a (100)-oriented VNa5O5 surface [Pbcm] was studied in ML-DFT-r2SCAN, where its tensile surface stress averaged over directions equals 0.02 N/m.

Within ML-DFT-r2SCAN, the (110) surface of ScFe2BP [I4mm] is found to have a tensile surface stress averaged over directions of 1.03 N/m.

Within ML-DFT-r2SCAN, a (31-1)-oriented Al4MgO7 surface [C2/c] is found to have a tensile surface stress averaged over directions of 0.39 N/m.

Within ML-r²SCAN+rVV10, the (110) surface of BiCdO2Cl [I4mm] is found to have a tensile surface stress averaged over directions of 0.40 N/m.